{"formula": "Sn2Mo3O8", "sg": "R3m", "xc": "ML-G0W0 with spin-orbit coupling", "predicted band-gap energy [eV]": 2.57}
{"formula": "Zn6Cd4HgSe3S8", "sg": "Cc", "xc": "ML-G0W0 with spin-orbit coupling", "predicted band-gap energy [eV]": 2.32}
{"formula": "Al3SiGeAs3", "sg": "Pmn21, #31", "xc": "ML-GW (G0W0@HSE06)", "predicted band-gap energy [eV]": 1.98}
{"formula": "C10H7F3N2O2Te", "sg": "P-1, #2", "xc": "ML-HSE06", "predicted band-gap energy [eV]": 3.32}